These calculated values have been blurred a little, so none is exact.

In this work, the pair binding energy (energy released on pairing) for neutral defects for the F_O-Y_Zr complex in zircon-type ZrSiO4 at the approximate HSE06 level is about 5.47 eV.
Note that the approximate r2SCAN (VASP, on a learned potential's structure, coarse mesh, grain ang: 13, relaxed ang: 9) per-defect segregation energy for a Σ13(134) CSL boundary in Rh with solute F placed interstitially at site no. 2 is -1.8 eV.
Approximate r2SCAN predicts the diffusion activation energy Q for vacancy-mediated Mg diffusion on the Cu sublattice in Cu to be about 1.38 eV.
With exchange and correlation described by approximate HSE06 + spin-orbit coupling, the valence band discontinuity ΔEv (positive if higher in Mg0.375Zn0.625O) for the junction between MgxZn1−xO (x = 0.375) and ZnO on a (0001) GaN substrate (remark: this method failed a lab check: barrier for holes) is -0.35 eV.
The segregation energy at the most favorable site for Co in Ir at 500 K, according to approximate r2SCAN, is 0.00 eV.
With approximate r2SCAN, the migration barrier in all three dimensions for migration of the N interstitial in fluorite-type CaF2 (charge state +1, unpaired electrons: 2) is 0.40 eV.
If approximate HSE06 + spin-orbit coupling is used for In0.125Al0.25Ga0.625Sb/InAs0.75Sb0.25 on GaSb(001), the resulting valence band discontinuity ΔEv (positive if higher in In0.125Al0.25Ga0.625Sb) is about 0.42 eV.
For reference, the approximate r2SCAN migration energy (Em) parallel to [1 0 1] for migration of the vanadium interstitial in monoclinic HfO2 (charge state +2, unpaired electrons: 3) is 2.7 eV.
Property: valence band discontinuity ΔEv (positive if higher in GaAs0.9375Sb0.0625); system: GaAs0.9375Sb0.0625/Cd0.3125Mg0.6875S on Ge(110); approximate HSE06 + spin-orbit coupling value: about 2.11 eV.
The table lists the approximate HSE06 ΔE_seg (bulk Si → interface) for interstitial Na at the Si0.5Ge0.5/Si(110) interface (1.19×10¹⁴ per cm²) (remark: the alloy is an ordered stand-in) as about -0.24 eV.
The approximate r2SCAN number for the transition level (2-/4-) above Ev of Mg on Ti's site next to Mg on Ti's site in tetragonal SrTiO3 (I4/mcm) (remark: sensitive to the host's soft mode; the perfect host can distort, which the reference lacks; the host may rearrange around Mg_Ti–Mg_Ti(-2)) is about -0.10 eV.
In the case of migration of the vanadium interstitial in monoclinic HfO2 (charge state +2, unpaired electrons: 3), the migration energy (Em) parallel to [1 0 1] from approximate r2SCAN is 2.25 eV.
